Q: What does ML-r2SCAN+rVV10 give for bilayer SrB2N2H10 (remark: this method failed a lab check)?
A: The work of separation is 0.29 J/m².

Q: What does ML-HSE06+D3 give for La2Hf3PtN2O8 [Pbcm] (remark: without LO-TO splitting)?
A: The top optical phonon is 875 cm⁻¹.

Task: estimate the ML-r2SCAN+rVV10 result for sodium chloride (100) (Fm-3m) on a palladium diantimonide (100) (Pa-3) substrate (remark: this method failed a lab check).
Answer: work of separation 0.3 J/m²

Q: What does ML-RPBE give for a (100)-oriented Ni5Sb3 surface [Cmmm]?
A: The adsorption energy of CO by RPBE is -1.4 eV.

Q: What does ML-hybrid DFT (HSE06) give for Ag2TeF6 [P63mc]?
A: The electronic permittivity is 2.7.

Task: estimate the ML-r2SCAN+rVV10 result for the titanium(10-11)/1L zirconium diselenide junction.
Answer: unrelaxed work of separation 2.8 J/m²

Q: What does ML-r2SCAN+rVV10 give for InHo2Ge4O12 [P-1] (remark: 4f levels left out)?
A: The predicted band gap is 0.3 eV.

Q: What does ML-hybrid DFT (HSE06) give for Au2Mo2HgIn2CdS10 [P-1]?
A: The predicted band gap is 1.7 eV.

Q: What does ML-r2SCAN with HSE06's shift give for ZrO2-SiO2-La2O3 glass (44.6 mol% SiO2 and 8.7 mol% La2O3, balance ZrO2) (remark: a learned potential made the glass; this method failed a lab check)?
A: The predicted Tauc gap is 5.6 eV.

Task: estimate the ML-hybrid DFT (HSE06) result for CdZnZr4Te8 [P21].
Answer: predicted band gap 0.0 eV

Task: estimate the ML-r2SCAN+rVV10 with HSE06 band edges result for the arsenic(0001)/1L bismuth oxyiodide junction (remark: this method failed a lab check).
Answer: electron barrier -0.2 eV

Task: estimate the ML-r2SCAN+rVV10 with HSE06 band edges result for germanium(110) (Fd-3m) covered by AlGaAs2(100) (P-4m2) [zincblende (110)], coincidence cell 2.
Answer: valence offset (film less substrate) -1.0 eV

Task: estimate the ML-DFT (r2SCAN) result for SnInMgN3 [Pnnm].
Answer: shear modulus 60 GPa

Q: What does ML-r2SCAN+rVV10 with HSE06 band edges give for the gold(100)/1L tin selenide junction (remark: this method failed a lab check)?
A: The electron barrier is 0.9 eV.

Q: What does ML-DFT (r2SCAN) give for ScCoTa [Pnma]?
A: The plasma frequency is 2.5 eV.

Q: What does ML-DFT (r2SCAN) give for a (130)-oriented CuSiO surface [C2]?
A: The work function is 4.8 eV.

Q: What does ML-r2SCAN+rVV10 give for Tl and As on each other's sites in MgTlAs [P21/m] (charge: 0)?
A: The energy to exchange two nearby atoms is 2.1 eV.

Task: estimate the ML-r2SCAN with hybrid band edges result for amorphous RaTiO3 on 4H-SiC (remark: a learned potential made the glass; this method failed a lab check).
Answer: electron barrier 0.4 eV

Q: What does ML-DFT (r2SCAN) give for In(SH)S [Pmn21]?
A: The mean electron mass is 0.25 electron masses.

Task: estimate the ML-DFT (r2SCAN) result for a (010)-oriented Pt2Sc7S2 surface [Imm2].
Answer: work function 3.4 eV

Q: What does ML-r2SCAN, quasi-harmonic to first order give for Pr2TaC2 [P42/mnm]?
A: The mean linear thermal expansion at 300 K by r2SCAN is 6 10⁻⁶/K.

Q: What does ML-r2SCAN with hybrid band edges give for a gallium nitride channel with a Si0.8La0.2O1.9 dielectric (remark: a learned potential made the glass; this method failed a lab check)?
A: The electron barrier is 3.6 eV.

Q: What does ML-DFT (r2SCAN) give for dilute-limit Mn incorporation in Ir [Fm-3m]?
A: The heat of solution from its element is -0.9 eV.

Q: What does ML-r2SCAN+rVV10 give for PoGe3SeCl6 [P-6]?
A: The shear modulus is 6 GPa.

Task: estimate the ML-DFT (r2SCAN) result for Tc3SmB2 [P6/mmm] (remark: 4f levels left out).
Answer: predicted band gap 0.0 eV

Task: estimate the ML-RPBE result for the (111) surface of Tm2S3 [Ia-3].
Answer: adsorption energy of H by RPBE 0.9 eV

Q: What does an ML model of a learned potential give for amorphous As70Sr18Mg12 oxynitride with 40% N?
A: The density is 4.1 g/cm³.

Task: estimate the ML-DFT (r2SCAN) result for Pr4YN3 [P3m1].
Answer: shear modulus 26 GPa

Task: estimate the ML-DFT (r2SCAN) result for amorphous La85Al9Si6 oxynitride with 8% N (remark: a learned potential made the glass).
Answer: static dielectric constant 25

Task: estimate the ML-r2SCAN with HSE06 band edges result for Mg at the As position (Mg_As) in Cu6As4S9 [P1] (in the growth that favours it most) (remark: further charges may be stable).
Answer: formation energy with Fermi level in mid gap 0.6 eV

Q: What does ML-DFT (r2SCAN) give for GaHfBO5 [P-1] (at 300 K)?
A: The isotopically pure lattice thermal conductivity is 8 W/(m K).

Q: What does ML-DFT (r2SCAN) give for amorphous Al41Si32Au27 oxynitride with 21% N (remark: a learned potential made the glass)?
A: The predicted gap with tail states is 2.5 eV.